Estimates, from a fitted model

Columns: ML-estimated Poisson's ratio; ML-estimated room-temperature thermal conductivity [W/(m K)]; ML-estimated bulk modulus [gigapascals]
CrBi$_3$O$_6$ = 0.25 1.40 70
PrSi2Ni = 0.25 24.4 113
BaAgI$_3$ = 0.32 0.305 19.9
Pr$_2$Zr$_2$Se$_7$ = 0.29 0.85 68
Ge0.56Hf0.44O2 = 0.31 7.1 241
Zr$_2$V$_3$Nb$_4$N = 0.33 13.5 169
Hf$_2$N$_2$O$_3$Ti$_3$ = 0.27 7.6 225
C$_{2.946}$Ce$_{0.76}$La$_{1.24}$ = 0.29 2.87 94